{"formula": "Ca₆SiGe₂O₁₂", "sg": "Imma", "xc": "ML-r²SCAN+rVV10", "bulk modulus [GPa]": 159}
{"formula": "BeLiN", "sg": "P2₁/c", "case": "C atom occupying a N lattice site", "xc": "ML-HSE06", "remark": "further charges may be stable", "transition level above valence band (0/-1) [eV]": 1.90}
{"formula": "cubic lanthanum monosulfide (100)/cubic PdCu₃(111) stack", "xc": "ML-r²SCAN+rVV10", "remark": "this method failed a lab check", "work of separation [J/m²]": 1.94}
{"formula": "interface between dititanium nitride and AlGaAs₂(110)", "xc": "ML-r²SCAN with HSE06 band edges", "remark": "this method failed a lab check", "electron barrier [eV]": 0.78}
{"formula": "amorphous In20Si15Se38S27", "xc": "ML-r²SCAN+rVV10", "remark": "a learned potential made the glass", "formation energy [eV/atom]": -0.53}
{"formula": "LiAuGa", "sg": "P-6m2", "xc": "ML-r2SCAN", "plasma frequency [eV]": 7.27}
{"formula": "indium oxyfluoride (InOF)", "sg": "Pmmn", "xc": "ML-r²SCAN and r²SCAN+rVV10", "static dielectric constant": 8.4}
{"formula": "Y2GaSn3", "sg": "Fmmm", "xc": "ML-r2SCAN", "bulk modulus [GPa]": 64}